β-Al₀.₅In₀.₅GaO₃/β-(In₀.₂₅Ga₀.₇₅)₂O₃ interface, strained to β-Al₀.₅In₀.₂₅Ga₁.₂₅O₃ (010) / an ML model of a dielectric-dependent hybrid with spin–orbit coupling (remark: this method failed a lab check) / conduction band offset ΔEc (positive if lower in β-Al₀.₅In₀.₅GaO₃): -0.38 eV
O₆Se₂W (space group Pa3̄), O self-interstitial (Oᵢ) / ML-r2SCAN with HSE06 band edges (remark: further charges may be stable) / trap level Et − Ev (1+/0): 1.23 eV
amorphous Ti53Cu47 oxide / ML-r2SCAN+rVV10 (remark: a learned potential made the glass) / mass density (ρ): 4.66 g cm⁻³
Ge₇Hf₂₄O₆₄Pb (space group P4̄2m) / ML-r2SCANh / estimated bandgap: 4.61 eV
H₂Mn₃O₁₆Pb₂S₄ (space group P2₁/c) / ML-r2SCAN+U / me*: 2.45 mₑ
Br₄Ge₈H₁₈Si₂ (space group P1̄) / ML-r2SCAN+rVV10 / shear modulus: 4.74 GPa
monolayer MoS2 on IrO2(110) / ML-r2SCAN+rVV10 with HSE06 band edges (remark: this method failed a lab check) / Schottky barrier height for electrons: 1.25 eV
crystalline WZr/a-ZrO₂ interface / ML-DFT-r2SCAN (remark: a learned potential made the glass) / unrelaxed Wad: 4.07 J/m2